ML-r2SCAN predicts that monoclinic Bi3Se2Pt2 (1 0 0) (space group C2/m) has a work function φ of 4.1 eV.
ML-PBEsol predicts that cubic MgAuIn (2 1 0) (space group F-43m) has a work function φ of 4.0 eV.
ML-r²SCAN+rVV10 gives the (1 1 0) surface plane of orthorhombic titanium diantimonide (TiSb2) (space group Pnnm) a work function φ of 4.6 eV.
ML-r2SCAN predicts that cubic PdAuSi2 (1 1 0) (space group Fm-3m) has a work function φ of 4.7 eV.